Estimates, from a fitted model

For each compound: ML-estimated band-gap energy [eV]; ML-estimated volume per atom [Å^3]; ML-estimated ΔH_f [eV/atom]; ML-estimated high-frequency dielectric constant; ML-estimated bulk modulus K [GPa]
Ba0.95Sr0.05BrI: 5.46, 37, -2.39, 3.7, 25.4
ZnGeO3: 4.75, 10.1, -1.94, 3.8, 195
orthorhombic SrBaSn (Pnma): 0.70, 41, -0.70, 15, 25.9
KHg2Cl5: 3.86, 28, -1.13, 3.2, 15.9
Ag9BiSe6: 0.64, 22, -0.16, 12, 53
Sn0.1Ge0.9Se: 1.08, 24, -0.29, 15, 33.6
SrHf0.2Ti0.8O3: 3.28, 12.2, -3.50, 5.1, 164
KNb0.9Ta0.1Si3O9: 4.78, 14.3, -2.98, 2.8, 66
Sr3As2S8: 2.41, 25, -1.25, 5.0, 35.7
Fe0.1Al1.9O3: 4.67, 9.1, -3.37, 3.1, 225
MgCd2Te3: 2.16, 33, -0.68, 6.2, 39.5
Zn2.98Ca0.02Sb2: 0.48, 24, -0.13, 18, 51
Cs2PdBr4: 1.95, 42, -1.44, 2.8, 10.6
Te4Bi2O15: 2.70, 12.9, -1.14, 4.8, 100
LiMgH3: 4.89, 9.3, -0.32, 3.6, 41.0
Cu3BiTe3: 0.39, 24, -0.17, 17, 35.4
CdS0.2O0.8 (P63mc): 1.86, 16.7, -1.22, 5.1, 98
EuSm2Se4: 1.49, 27, -2.19, 7.9, 63
H4Cr4Pb3Br4O4: 1.87, 17.5, -1.08, 5.1, 33.8
Li2S2O7: 8.19, 11.9, -1.88, 2.3, 28.3
Ti0.1Sn0.9O (Cmc21): 1.89, 18.2, -1.59, 6.6, 37.3
Ca2WO5: 3.91, 12.9, -2.95, 4.0, 105
Nd4In0.94Cr0.06SbS9: 1.83, 23, -1.73, 7.2, 60
AgTmSe2: 1.78, 24, -1.34, 7.3, 57
PdSe1.8S0.2: 0.62, 21, -0.27, 14, 42.1
K2Cu2SnSe4: 1.43, 26, -0.75, 6.3, 27.1
K2RbZnBr4Cl: 5.42, 33, -1.84, 2.6, 13.2
Mg0.63Mn0.37SnN2: 1.80, 11.9, -0.45, 6.3, 163
Ti0.94Mg0.06O2: 3.22, 10.9, -3.26, 5.8, 197
LiGa(ZrSe3)2: 1.67, 24, -1.33, 7.4, 41.4
In2SnPbSe6: 1.29, 27, -0.52, 9, 31.3
Ca2In2O5: 3.61, 14.1, -2.49, 3.7, 125